Surrogate-model predictions

[estimated DFT-HSE06] beta-trisilicon tetranitride, pair made of a Ge atom occupying a Si lattice site and a N interstitial: binding energy (positive if they attract) (Fermi level at the valence band's top) = 0.13 eV
[estimated DFT-HSE06] ordered Hf0.5Zr0.5O2 (Pc, #7), pair made of an As atom occupying an O lattice site and a vacant Hf site, long-range-ordered alloy (remark: shallow levels aren't counted): transition level above valence band (-1/-3) = 3.23 eV
[ML-predicted DFT-HSE06] monoclinic hafnium(IV) oxide, pair made of a Ba atom occupying a Hf lattice site and a Sr atom occupying a Hf lattice site (remark: shallow levels aren't counted): transition level above valence band (-2/-4) = 2.27 eV
[estimated DFT-HSE06] hafnon (hafnium(IV) silicate), pair made of a Ge atom occupying a Si lattice site and H at an interstitial site (remark: shallow levels aren't counted): transition level above valence band (-1/-3) = 6.48 eV
[surrogate DFT-HSE06] alpha-aluminum(III) oxide (R-3c, #167), pair made of a B atom occupying an Al lattice site and a Cl atom occupying an O lattice site (remark: shallow levels aren't counted): transition level above valence band (+2/+1) = 0.41 eV
[ML-predicted DFT-HSE06] 3C-carborundum (F-43m, #216), pair made of a N atom occupying a C lattice site and F at an interstitial site: binding energy (positive if they attract) (Fermi level at the valence band's top) = -0.24 eV
[estimated DFT-HSE06] fluorite ceric oxide, pair made of a Mg atom occupying a Ce lattice site and a Ni atom occupying a Ce lattice site (remark: shallow levels aren't counted): transition level above valence band (-2/-3) = 1.7 eV
[ML-DFT-HSE06] wurtzite zinc monoxide, pair made of a Te atom occupying an O lattice site and a vacant O site (remark: shallow levels aren't counted): transition level above valence band (+2/0) = 1.63 eV
[estimated DFT-HSE06] low quartz (silicon(IV) oxide), pair made of Be at an interstitial site and Cu at an interstitial site (remark: shallow levels aren't counted): transition level above valence band (+4/+3) = 0.5 eV
[ML-estimated DFT-HSE06] wurtzite beryllium monoxide, pair made of a Zr atom occupying a Be lattice site and Na at an interstitial site (remark: shallow levels aren't counted): transition level above valence band (-2/-3) = 9.19 eV
[ML-predicted DFT-HSE06] diamond cubic Si (Fd-3m), vacancy of Si next to interstitial Cr (remark: shallow levels aren't counted): transition level above valence band (0/-1) = 0.75 eV
[surrogate DFT-HSE06] rutile germanium(IV) oxide, pair made of a Si atom occupying a Ge lattice site and K at an interstitial site: binding energy (positive if they attract) (Si_Ge(0) + K_i(+1) → Si_Ge–K_i(+1)) = 0.13 eV
[surrogate DFT-HSE06] zinc-blende GaAs (F-43m), Se on As's site next to Si on Ga's site: binding energy (positive if they attract) (between neutral defects) = -0.1 eV
[surrogate DFT-HSE06] zinc-blende GaP (F-43m), Ti on Ga's site next to interstitial P: binding energy (positive if they attract) (Ti_Ga(0) + P_i(-1) → Ti_Ga–P_i(-1)) = 0.89 eV
[ML-estimated DFT-r2SCAN] Y2O3 (Ia-3), Ni migration by the vacancy mechanism, bixbyite, on Y's site, paired with a vacancy of Y, charge +4: migration barrier = 3.02 eV
[estimated DFT-HSE06] zinc-blende Si0.5Ge0.5, pair made of a B atom occupying a Si lattice site and a S atom occupying a Si lattice site, long-range-ordered alloy (remark: shallow levels aren't counted): transition level above valence band (0/-1) = 0.98 eV